Surrogate-model predictions

| crystal | theory | remark | W_sep [J m-2] |
|---|---|---|---|
| TiRe (100)/MgSiAs2 (001) stack | ML-r²SCAN+rVV10 | this method failed a lab check: work of separation | 3.7 |
| F-43m NiMnSb(110) on Fm-3m Al(111) | ML-r²SCAN+rVV10 | - | 2.1 |
| Pnma Sr2Si(001) on R-3 TiNb3O6(10-11) | ML-r²SCAN+rVV10 | - | 1.3 |
| MgAu (110)/Pt2B (0001) stack | ML-r²SCAN+rVV10 | - | 3.1 |
| Pm-3m ZrIr3(111) on P6/mmm YB2(10-11) | ML-r²SCAN+rVV10 | - | 3.9 |
| Ru (0001) coating on Si2N2O (010) (sinoite type) | ML-r²SCAN+rVV10 | this method failed its lab check | 2.6 |
| Ru (10-10)/CuTe (001) stack | ML-r²SCAN+rVV10 | - | 2 |
| YPO4 (100)/Li2Te (111) stack | ML-r²SCAN+rVV10 | - | 0.5 |
| Fm-3m LaTe(100) on Pm-3m ErMg(100) | ML-r²SCAN+rVV10 | - | 1.3 |
| SrTl (100)/CuAu3 (111) stack | ML-r²SCAN+rVV10 | - | 2.2 |
| VB2 (10-11)/RbTbS2 (10-14) stack | ML-r²SCAN+rVV10 | this method failed a lab check: work of separation | 0.8 |
| Sr2ZnN2 (001)/Er2O2Se (01-11) stack | ML-r²SCAN+rVV10 | - | 0.9 |